Machine-learning estimates, not calculations

compound & method & remark & work of separation [J/m²] \\
\hline
film of Cr3C(011) (Pnma) on GaN(10-10) (P63mc) & surrogate r²SCAN+rVV10 & this method failed a lab check: work of separation & 3.21 \\
film of Ni3C(10-14) (R-3c) on ZnWO4(111) (P2/c) & surrogate r²SCAN+rVV10 & this method failed a lab check: work of separation & 1.66 \\
film of NbSi2(0001) (P6222) on TaS2(0001) (P63/mmc) & surrogate r²SCAN+rVV10 & - & 1.45 \\
Fd-3m HfMo2(110) on Pnma Ir2Si(010) & surrogate r²SCAN+rVV10 & - & 5.45 \\
Zr(0001) bonded to Mo2C(110) & surrogate r²SCAN+rVV10 & this method has passed no lab check, and failed one on pairs that react & 4.81 \\
Fm-3m Cu(111) on F-43m GaP(110) & surrogate r²SCAN+rVV10 & this method failed a lab check: work of separation & 1.77 \\
Im-3m W(110) on P-3m1 SiTe2(01-11) & surrogate r²SCAN+rVV10 & - & 3.18 \\
film of PbSb2O6(11-20) (P-31m) on BaNiO3(10-10) (P63/mmc) & surrogate r²SCAN+rVV10 & - & 0.66 \\
film of TiSi2(001) (Fddd) on NaH(100) (Fm-3m) & surrogate r²SCAN+rVV10 & this method failed a lab check: work of separation & 0.79 \\
film of V6Si5(110) (Ibam) on MnAs(10-10) (P63/mmc) & surrogate r²SCAN+rVV10 & - & 2.43 \\
film of AlSb(111)B (F-43m) on GeSe(100) (Pnma) & surrogate r²SCAN+rVV10 & - & 0.64 \\
film of W5Si3(101) (I4/mcm) on ZrH2(101) (I4/mmm) & surrogate r²SCAN+rVV10 & - & 2.84 \\
P4/mmm MnIr(112) on Fm-3m Yb(100) & surrogate r²SCAN+rVV10 & - & 3.09 \\
film of V3Sn(111) (Pm-3n) on W(111) (Pm-3n) & surrogate r²SCAN+rVV10 & - & 6.27 \\
film of Ti2AlN(0001) (P63/mmc) on BaSrTi2O6(110) (I4mm) [perovskite (100)] & surrogate r²SCAN+rVV10 & this method failed a lab check: work of separation & 3.19 \\
film of IrSi(101) (Pnma) on CaGa2As2(10-14) (R-3m) & surrogate r²SCAN+rVV10 & this method failed a lab check: work of separation & 1.54 \\
film of K2SiF6(110) (Fm-3m) on SrZnF4(001) (I41/a) & surrogate r²SCAN+rVV10 & - & 0.55 \\
film of YGa2(10-11) (P6/mmm) on ThNi2(10-10) (P6/mmm) & surrogate r²SCAN+rVV10 & - & 3.35 \\
film of NdRhO3(001) (Pnma) on GaAs(110) (F-43m) & surrogate r²SCAN+rVV10 & - & 1.67 \\
Fd-3m YNi2(111) on P-3m1 ZrSe2(0001) & surrogate r²SCAN+rVV10 & this method failed a lab check: work of separation & 1.96 \\
Fm-3m Pt(111) on Fm-3m PbS(100) & surrogate r²SCAN+rVV10 & this method failed a lab check: work of separation & 1.85 \\
film of BaGeF6(10-10) (R-3m) on CuI(10-10) (P63mc) & surrogate r²SCAN+rVV10 & - & 0.21 \\
film of DyH2(111) (Fm-3m) on NbC(100) (Fm-3m) & surrogate r²SCAN+rVV10 & - & 2.03 \\
Pnma SrCO3(101) on P43212 ZnP2(001) & surrogate r²SCAN+rVV10 & - & 0.78 \\